Predictions of a model fitted to DFT for materials that may not exist (not first-principles results)

Cu$_{10}$V$_{2}$Nb$_{3}$ (Fddd, No. 70)
functional: ML-r2SCAN
plasma frequency: 2.55 eV

La4Rh3Cu5 (C2/m)
functional: ML-r2SCAN
plasma frequency: 2.80 eV

CuCa$_{2}$ (Fm$\bar{3}$m, No. 225)
functional: ML-r2SCAN
plasma frequency: 4.12 eV

Pd7SnP2 (I4/mmm)
functional: ML-r2SCAN
plasma frequency: 4.41 eV

Sn$_{15}$In$_{12}$Ti$_{5}$ (P4/mmm, No. 123)
functional: ML-r2SCAN
plasma frequency: 3.53 eV

Mn2RhS4 (Imma)
functional: ML-r2SCAN+rVV10
plasma frequency: 1.30 eV

skutterudite Os$_{4}$LaAs$_{12}$
functional: ML-r2SCAN, from the Fermi surface
mean intraband plasma frequency: 1.76 eV

Sn$_{3}$Pd$_{2}$RhNiY$_{2}$ (Amm2, No. 38)
functional: ML-r2SCAN
plasma frequency: 3.57 eV

Ag$_{3}$Ni$_{18}$Fe$_{4}$Ga$_{2}$Y$_{3}$Sb$_{3}$ (P$\bar{6}$2m, No. 189)
functional: ML-r2SCAN
plasma frequency: 2.48 eV

Sn$_{4}$CuNi$_{15}$ (P3m1, No. 156)
functional: ML-r2SCAN
plasma frequency: 2.77 eV

Al$_{2}$Rh$_{2}$Sm (I4/mmm, No. 139)
functional: ML-r2SCAN
plasma frequency: 4.88 eV

BaCSnAs (P4/nmm, No. 129)
functional: ML-r2SCAN+rVV10
plasma frequency: 4.69 eV

CaLaGa (P63/mmc)
functional: ML-r2SCAN
plasma frequency: 0.88 eV

Co$_{2}$Zr$_{6}$B$_{2}$P$_{3}$N (Imm2, No. 44)
functional: ML-r2SCAN
plasma frequency: 2.19 eV

Ir$_{5}$Sc$_{3}$B$_{2}$ (P4/mbm, No. 127)
functional: ML-r2SCAN
plasma frequency: 2.82 eV

Ir$_{2}$RhNi (I$\bar{4}$m2, No. 119)
functional: ML-r2SCAN
plasma frequency: 5.58 eV